Within ML-r2SCAN+rVV10, bilayer Na$_2$Sn(OH)$_6$ (remark: this method failed a lab check) is found to have a work of separation of 0.434 J/m².

bilayer CdBr$_2$O$_6$ was studied in ML-r2SCAN+rVV10 (remark: this method failed a lab check), where its work of separation equals 0.557 J/m².

bilayer NbS$_2$Br$_2$ was studied in ML-r2SCAN+rVV10 (remark: this method failed a lab check), where its work of separation equals 0.224 J/m².

Within ML-r2SCAN+rVV10, bilayer Ta2Te (remark: this method failed a lab check) is found to have a work of separation of 0.524 J/m².